Estimated by a model fitted to DFT

At the estimated r2SCAN+rVV10 level, Cd(0001) bonded to VB(111) (remark: this method has passed no lab check, and failed one on pairs that react) shows a work of separation of 1.92 J/m².